La impurity in HCP Co at T = 600 K | ML-r2SCAN | ΔG<sub>seg</sub> (bulk → GB): -1.8 eV
a-Co<sub>0.22</sub>Sn<sub>0.15</sub>Ge<sub>0.63</sub> | ML-r2SCAN (remark: a learned potential made the glass) | density: 6.5 g/cm³
a-Ge<sub>0.66</sub>Sb<sub>0.13</sub>S<sub>0.21</sub> | ML-r2SCAN+rVV10 (remark: a learned potential made the glass) | formation energy per atom (E<sub>form</sub>): 0.1 eV per atom
ruthenium oxide Ru<sub>3</sub>O<sub>4</sub> [#2], neutral oxygen-site vacancy, under oxygen-rich conditions | ML-r2SCAN | defect formation enthalpy ΔH<sub>f</sub>: 3.7 eV
Ca<sub>5</sub>(PO<sub>4</sub>)<sub>3</sub>Br [#4] | ML-HSE06 | ε<sub>inf</sub>: 2.7
Pb<sub>3</sub>SbTe<sub>6</sub> [#11], neutral antimony-site vacancy, under antimony-rich conditions | ML-r2SCAN+rVV10 | defect formation enthalpy ΔH<sub>f</sub>: 0.9 eV
GaFe3N4 [Pmn21], interstitial N | ML-r2SCAN with HSE06 band edges (remark: further charges may be stable) | transition level ε(0/+) measured from the VBM: 1.1 eV
cerium titanium gallium antimonide CeTi<sub>8</sub>GaSb<sub>2</sub> [#105] | ML-r2SCAN | shear elastic modulus: 49 GPa
Pb contact on diamond(111) | ML-r2SCAN | specific interface energy γ<sub>i</sub>: 3.9 J/m²
BaSrAg2Se2F2 [P1], Ag vacancy | ML-HSE06 (remark: further charges may be stable) | transition level ε(−/0) measured from the VBM: 0.1 eV
aluminum tungsten nitride Al<sub>2</sub>WN<sub>4</sub> [#91] | ML-r2SCAN | bulk modulus B: 249 GPa
aluminum molybdenum oxide AlMoO<sub>4</sub> [#65], aluminum vacancy hopping, ion charge: 3, path: the easiest | ML-r2SCAN+U on a learned potential's paths | E<sub>mig</sub>: 1.9 eV